Estimates, from a fitted model

For each compound: ML-estimated forbidden gap [eV]; ML-estimated bulk modulus [GPa]; ML-estimated point of fusion [K]
ZrSe0.2O1.8, 3.83, 179, 2400
Cs1 F5 Pd1 Rb2, 3.33, 28.7, 950
K4 Se3 Sn1, 2.09, 16.9, 1000
B1 Ba6 Cl1 O7, 4.12, 60, 1700
Ga2 Si1 Te3, 1.10, 26.8, 850
AlH0.97K0.03O2, 7.70, 140, 1400
Ag2 Rb1 Sb1 Te4, 0.77, 23.4, 790
GaAs0.79Bi0.21, 0.49, 71, 1100
B1 Cl2 Fe2 O3 Rb1 [R32, no. 155], 3.49, 34.0, 1100
Ag1 Nd3 O7 Si1, 3.95, 127, 1900
Br1 O1 Si1, 5.28, 13.5, 610
La2MnGdO6, 1.55, 140, 2200
As3 B1 In2 O12 [P63/m, no. 176], 4.25, 59, 1300
Cs1 Se18 Sr4 Tb9, 1.98, 51, 1800
LaSi0.95Ge0.05NO2 [P63/mcm, no. 193], 4.92, 116, 1900
Cs2 Cu4 Gd4 S9, 2.00, 53, 1500
Ca1 Sb2 Sr2, 1.47, 32.6, 1500
ZnAl1.7In0.3S4, 3.40, 86, 1400
Ga1 Na1 S2, 3.55, 36.0, 1200
BaLaAgTe2.88Se0.12, 1.61, 36.5, 1400
In0.62Ga0.38As, 0.66, 64, 1200
Fe0.9Ga0.1F2, 5.16, 99, 1300
Ag1 Ga1 S4 Si1 [I-4, no. 82], 3.43, 44.7, 1100
Cs2AgBi0.18Sb0.82Br6, 2.14, 22.8, 800